{"compound": "amorphous BiZrNiNb (atomic ratio Bi:Zr:Ni:Nb = 49:22:17:12)", "method": "ML-r²SCAN", "remark": "a learned potential made the glass", "volumetric mass density [g/cm3]": 9.15}
{"compound": "amorphous Ti–Si–O–N (31.5 at.% Ti, 6.9 at.% Si, 30.8 at.% O and 30.8 at.% N)", "method": "ML-r2SCAN+rVV10", "remark": "a learned potential made the glass", "volumetric mass density [g/cm3]": 3.93}
{"compound": "amorphous Si56Al44 oxynitride with 46% N", "method": "ML-r2SCAN+rVV10", "remark": "a learned potential made the glass", "volumetric mass density [g/cm3]": 2.93}
{"compound": "amorphous TaNi (atomic ratio Ta:Ni = 57:43)", "method": "ML-r²SCAN", "remark": "a learned potential made the glass", "volumetric mass density [g/cm3]": 14.43}
{"compound": "amorphous Hf–Ti–Si–O (15 at.% Hf, 9.3 at.% Ti, 9 at.% Si and 66.7 at.% O)", "method": "ML-r2SCAN+rVV10", "remark": "a learned potential made the glass", "volumetric mass density [g/cm3]": 5.92}
{"compound": "amorphous Al96B4 oxynitride with 16% N", "method": "ML-r2SCAN+rVV10", "remark": "a learned potential made the glass", "volumetric mass density [g/cm3]": 3.09}
{"compound": "amorphous Al–Zr–Si–O (20.6 at.% Al, 13.2 at.% Zr, 2.9 at.% Si and 63.2 at.% O)", "method": "ML-r2SCAN+rVV10", "remark": "a learned potential made the glass", "volumetric mass density [g/cm3]": 4.06}
{"compound": "amorphous Hf62In38 oxide", "method": "ML-r2SCAN+rVV10", "remark": "a learned potential made the glass", "volumetric mass density [g/cm3]": 8.52}
{"compound": "amorphous Ti–Nb–Ta–O (22.9 at.% Ti, 6.4 at.% Nb, 2.5 at.% Ta and 68.2 at.% O)", "method": "ML-r2SCAN+rVV10", "remark": "a learned potential made the glass", "volumetric mass density [g/cm3]": 4.48}
{"compound": "amorphous La–Hf–Ti–O (18.2 at.% La, 14.2 at.% Hf, 4 at.% Ti and 63.6 at.% O)", "method": "ML-r2SCAN+rVV10", "remark": "a learned potential made the glass", "volumetric mass density [g/cm3]": 7.17}
{"compound": "amorphous Sb37As8Sn18Nb37", "method": "ML-r2SCAN+rVV10", "remark": "a learned potential made the glass", "volumetric mass density [g/cm3]": 7.16}
{"compound": "amorphous Hf–Y–Zr–O (16.9 at.% Hf, 10.9 at.% Y, 7.4 at.% Zr and 64.9 at.% O)", "method": "ML-r2SCAN+rVV10", "remark": "a learned potential made the glass", "volumetric mass density [g/cm3]": 7.37}
{"compound": "amorphous B56In23Ge21 oxide", "method": "ML-r2SCAN+rVV10", "remark": "a learned potential made the glass", "volumetric mass density [g/cm3]": 3.79}
{"compound": "amorphous Al–Te–Hf–O (26 at.% Al, 6.4 at.% Te, 5.3 at.% Hf and 62.3 at.% O)", "method": "ML-r2SCAN+rVV10", "remark": "a learned potential made the glass", "volumetric mass density [g/cm3]": 4.84}
{"compound": "amorphous Ti38Fe19Te18P25", "method": "ML-r²SCAN", "remark": "a learned potential made the glass", "volumetric mass density [g/cm3]": 5.38}
{"compound": "amorphous Fe36P18Ta37Cu9", "method": "ML-r²SCAN", "remark": "a learned potential made the glass", "volumetric mass density [g/cm3]": 11.76}
{"compound": "amorphous Si58Al30Ca12 oxide", "method": "ML-r2SCAN+rVV10", "remark": "a learned potential made the glass", "volumetric mass density [g/cm3]": 2.52}
{"compound": "amorphous Sn76Ga20Ge4 oxide", "method": "ML-r2SCAN+rVV10", "remark": "a learned potential made the glass", "volumetric mass density [g/cm3]": 6.32}
{"compound": "amorphous SiSeS (atomic ratio Si:Se:S = 15:56:29)", "method": "ML-r2SCAN+rVV10", "remark": "a learned potential made the glass", "volumetric mass density [g/cm3]": 3.21}
{"compound": "amorphous Al57Si32Mg11 oxide", "method": "ML-r2SCAN+rVV10", "remark": "a learned potential made the glass", "volumetric mass density [g/cm3]": 2.83}
{"compound": "amorphous La–Hf–O–N (33.1 at.% La, 12.3 at.% Hf, 15.3 at.% O and 39.3 at.% N)", "method": "ML-r2SCAN+rVV10", "remark": "a learned potential made the glass", "volumetric mass density [g/cm3]": 7.04}
{"compound": "amorphous Nb71Mg19Ga5W5 oxide", "method": "ML-r2SCAN+rVV10", "remark": "a learned potential made the glass", "volumetric mass density [g/cm3]": 4.40}
{"compound": "amorphous NbP (atomic ratio Nb:P = 27:73)", "method": "ML-r²SCAN", "remark": "a learned potential made the glass", "volumetric mass density [g/cm3]": 4.87}
{"compound": "amorphous AsPSe (atomic ratio As:P:Se = 42:6:52)", "method": "ML-r2SCAN+rVV10", "remark": "a learned potential made the glass", "volumetric mass density [g/cm3]": 4.33}